Output of a DFT surrogate

crystal, space group, functional, reflectance at a wavelength of 550 nm [%]
Cu4Au3Sc2, "C2/m, no. 12", ML-r2SCAN, 48
Pd5YB, "P4/mmm, no. 123", ML-r2SCAN, 51
Sn3Pd4Mg2, "C2/m, no. 12", ML-r2SCAN, 53
Sn3AuLa4, "Pmm2, no. 25", ML-r2SCAN, 46
Ir4Sr2GeSb3, "P-4m2, no. 115", ML-r2SCAN, 48
SnCaBa2N, "Cc, no. 9", ML-r2SCAN+rVV10, 32
Cu3Ir, "Pmmn, no. 59", ML-r2SCAN, 63
Ga3Zn4CuLa2, "P-4m2, no. 115", ML-r2SCAN, 55
CuNi3, "Pmmn, no. 59", ML-r2SCAN, 67
PdRu2Sc, "Cmcm, no. 63", ML-r2SCAN, 64
GaIr2Zr2, "P4/mbm, no. 127", ML-r2SCAN, 50
ZrCu21Ni9Pt, P4/mmm, ML-r2SCAN, 62